## film of P2₁/m ZrS₃(001) on C2/m Ga₂O₃(100)
ML-r²SCAN+rVV10 with HSE06 band edges results
barrier height for holes going from ZrS₃ to Ga₂O₃: 1.2 eV

## film of P3̄m1 CaMg₂As₂(0001) on C2/c Ta₂O₅(110)
ML-r²SCAN+rVV10 with HSE06 band edges results
barrier height for holes going from CaMg₂As₂ to Ta₂O₅: 3.5 eV

## film of F4̄3m InAs(111)A on Pn3̄m Cu₂O(111)
ML-r²SCAN+rVV10 with HSE06 band edges results
barrier height for holes going from InAs to Cu₂O: 0.7 eV

## film of Pna2₁ ZnCl₂(010) on Pnma BaSi₂O₅(100), fit 2
ML-r²SCAN+rVV10 with HSE06 band edges results
barrier height for holes going from ZnCl₂ to BaSi₂O₅: -1.2 eV